These calculated values have been blurred a little, so none is exact.

If you need the E_bind (isolated defects minus complex) for neutral pair from neutral constituents for a Mg–Cu defect pair (Mg_Hf–Cuᵢ) in baddeleyite-type HfO₂, approximate hybrid DFT (HSE06) gives about 6.74 eV.
Turning to Ge on Ga's site next to Ge on Ga's site in β-Ga2O3 (C2/m) (remark: at or just beyond a band edge in HSE06), the approximate DFT (r2SCAN) (2+/0) level relative to the valence band maximum amounts to 3.4 eV.
For a Ge–Sn defect pair (Ge_Si–Sn_Si) in quartz (SiO₂) (#154), we find the approximate hybrid DFT (HSE06) E_bind (isolated defects minus complex) for neutral pair from neutral constituents to be -0.5 eV.
Based on approximate HSE06 + SOC, the ΔE_v (first layer relative to the second layer) for a GaAs₁₋ₓSbₓ (x = 0.5)/AlAs₁₋ₓSbₓ (x = 0.5) heterostructure grown on GaP₀.₃₁₂₅Sb₀.₆₈₇₅(001) is estimated at 0.53 eV.
Applied to Sb substituting for Ge in plane 4 (site 3, 1 Ge and 3 Si neighbors) at the a-Ti₀.₅₀(Si,Ge)0.50/Si₀.₅Ge₀.₅ interface, sample 2, approximate r²SCAN (Ansatz, unrelaxed) gives the E_seg (bulk → site) as about -0.27 eV.
The table lists the approximate hybrid DFT (HSE06) energy barrier for three-dimensional migration for Sn migration by the interstitial mechanism in BAs (F-43m, zinc-blende, charge +2) (remark: r2SCAN's barrier changed by +1.13 eV from the smaller supercell to the larger, so it may not be converged in the cell's size; In r2SCAN the search met a form with two or more host atoms on other elements' sites, 2.9 eV under the path's top) as 3.03 eV.
If you need the migration energy barrier E_m parallel to the (0 0 1) plane for Wᵢ diffusion in tetragonal O2 Sn1 (#136, rutile, q=+3, unpaired electrons: 1) (remark: r2SCAN's barrier changed by +0.36 eV from the smaller supercell to the larger, so it may not be converged in the cell's size; In r2SCAN, at the lowest form, a mostly filled level lies 0.40 eV above the host's conduction edge, so with that method's gap the defect may not hold this charge there), approximate hybrid DFT (HSE06) gives about 1.44 eV.
As for Al on Hf's site next to Ti on Hf's site in HfO2 (Pca21), the (2−/3−) level relative to the valence band maximum with approximate DFT (r2SCAN) comes out at about 4.90 eV.
The table lists the approximate DFT (r2SCAN) (2−/3−) level relative to the valence band maximum for a Ta–vacancy defect pair (Ta_W–V_W) in tungstenite (WS₂) (#194) (remark: Ta_W–v_W(-3) may not be converged) as about 1.2 eV.
